Surrogate-model predictions for real and hypothetical materials (not first-principles results)

We ran ML-HSE06 hybrid DFT on Pd_Ga in Ca5Ga6O14 [Cmc21] (remark: further charges may be stable) and found that its acceptor level (0/−1) above Ev is 2.95 eV.

We ran ML-r2SCAN+rVV10 with HSE06 band edges on V_Ga in AlGaS3 [R3m] (remark: further charges may be stable) and found that its acceptor level (0/−1) above Ev is 1.04 eV.

When V_Hg in Ag2GeHgS4 [Pna21] is calculated with ML-r2SCAN+rVV10 with HSE06 band edges (remark: further charges may be stable), the acceptor level (0/−1) above Ev is 0.37 eV.

We ran ML-r2SCAN with HSE06 band edges on Ga_Ge in FrGeO5Sb [C2/c] (remark: further charges may be stable) and found that its acceptor level (0/−1) above Ev is 1.42 eV.

When Ni vacancy in Ni3BeO4 [Pmn21] is calculated with ML-HSE06 hybrid DFT (remark: further charges may be stable), the acceptor level (0/−1) above Ev is 0.68 eV.

We ran ML-r2SCAN with HSE06 band edges on Si on C's site in BeB2C2 [Pmmn] (remark: further charges may be stable) and found that its acceptor level (0/−1) above Ev is 1.43 eV.

We ran ML-HSE06 hybrid DFT on Al_Si in CSi [F-43m] (remark: further charges may be stable) and found that its acceptor level (0/−1) above Ev is 0.17 eV.

We ran ML-HSE06 hybrid DFT on N_O in Ca3O9SrTa2 [P-3m1] (remark: further charges may be stable) and found that its acceptor level (0/−1) above Ev is 1.71 eV.

When Mg vacancy in MgSnP2 [Pna21] is calculated with ML-r2SCAN with HSE06 band edges (remark: further charges may be stable), the acceptor level (0/−1) above Ev is 0.91 eV.

We ran ML-HSE06 hybrid DFT on Sn on As's site in CsAsSe2 [Pbca] (remark: further charges may be stable) and found that its acceptor level (0/−1) above Ev is 0.77 eV.

When V_O in BF2GaO3Sr [P-62c] is calculated with ML-r2SCAN with HSE06 band edges (remark: further charges may be stable), the acceptor level (0/−1) above Ev is 6.41 eV.

We ran ML-DD-RSH-CAM on Cr on Hf's site in Y2Hf2O5Se2 [I4/mmm] (remark: further charges may be stable) and found that its acceptor level (0/−1) above Ev is 0.66 eV.

We ran ML-r2SCAN+rVV10 with HSE06 band edges on F_S in Ag2GeS4Sr [Pmn21] (remark: further charges may be stable) and found that its acceptor level (0/−1) above Ev is 1.09 eV.

When Ga on Ti's site in Ga4TiO8 [C2/m] is calculated with ML-DD-RSH-CAM (remark: further charges may be stable), the acceptor level (0/−1) above Ev is 2.16 eV.

We ran ML-DD-RSH-CAM on V on Sc's site in AcScO3 [R-3c] (remark: further charges may be stable) and found that its acceptor level (0/−1) above Ev is 4.56 eV.

We ran ML-r2SCAN with HSE06 band edges on P_Bi in BiO4P [I41/amd] (remark: further charges may be stable) and found that its acceptor level (0/−1) above Ev is 4.16 eV.

When Ga on Ti's site in NaCaTiTaO6 [Pc] is calculated with ML-r2SCAN with HSE06 band edges (remark: further charges may be stable), the acceptor level (0/−1) above Ev is 0.88 eV.

When Cl_O in BaO4W [P21/c] is calculated with ML-HSE06 hybrid DFT (remark: further charges may be stable), the acceptor level (0/−1) above Ev is 4.75 eV.

When Zn_In in As4In2MgSn [I-42m] is calculated with ML-HSE06 hybrid DFT (remark: further charges may be stable), the acceptor level (0/−1) above Ev is 0.01 eV.

When interstitial O in LiMgO [I4/mmm] is calculated with ML-r2SCAN with HSE06 band edges (remark: further charges may be stable), the acceptor level (0/−1) above Ev is 0.67 eV.

We ran ML-r2SCAN+rVV10 with HSE06 band edges on N_Te in Al2LiTe3 [C2/m] (remark: further charges may be stable) and found that its acceptor level (0/−1) above Ev is 0.38 eV.

When S_Zn in MgS3Zn2 [Imm2] is calculated with ML-r2SCAN with HSE06 band edges (remark: further charges may be stable), the acceptor level (0/−1) above Ev is 2.04 eV.

When N_Te in SeTe3Zn4 [P-43m] is calculated with ML-r2SCAN+rVV10 with HSE06 band edges (remark: further charges may be stable), the acceptor level (0/−1) above Ev is 0.07 eV.

When Ce_Zr in Na2O7Si2Zr [P-1] is calculated with ML-HSE06 hybrid DFT (remark: further charges may be stable), the acceptor level (0/−1) above Ev is 4.30 eV.

When H_i in O4ScTa [Pnc2] is calculated with ML-DD-RSH-CAM (remark: further charges may be stable), the acceptor level (0/−1) above Ev is 5.81 eV.

When Cu vacancy in CuGe2InS4 [I-42m] is calculated with ML-r2SCAN with HSE06 band edges (remark: further charges may be stable), the acceptor level (0/−1) above Ev is 0.03 eV.

We ran ML-HSE06 hybrid DFT on Ni on Sc's site in Sc2(CN2)3 [R-3c] (remark: further charges may be stable) and found that its acceptor level (0/−1) above Ev is 0.91 eV.

We ran ML-HSE06 hybrid DFT on N_O in CaO3Pt [Pnma] (remark: further charges may be stable) and found that its acceptor level (0/−1) above Ev is 1.81 eV.

When N on Te's site in Cu2CdSiTe2S2 [Fmm2] is calculated with ML-DD-RSH-CAM (remark: further charges may be stable), the acceptor level (0/−1) above Ev is 0.15 eV.

We ran ML-HSE06 hybrid DFT on Hf_Al in Al4As4CdSe [R3m] (remark: further charges may be stable) and found that its acceptor level (0/−1) above Ev is 2.18 eV.

We ran ML-HSE06 hybrid DFT on Se_Cl in AcCl3 [P63/m] (remark: further charges may be stable) and found that its acceptor level (0/−1) above Ev is 2.79 eV.

We ran ML-DD-RSH-CAM on O on W's site in WO2 [P63/mmc] (remark: further charges may be stable) and found that its acceptor level (0/−1) above Ev is 1.44 eV.